Surrogate-model predictions

Crystal, Case, Functional, Remark, Result
baddeleyite-type HfO2, "complex of tin in place of one hafnium atom and an extra, interstitial hydrogen atom", ML-predicted HSE06, shallow levels aren't counted, energy of the +1/-1 transition below the conduction band bottom 1.79 eV
4H-SiC, Al_Si-N_C pair, ML-HSE06, -, binding energy (positive if they attract) (between neutral defects) 3.94 eV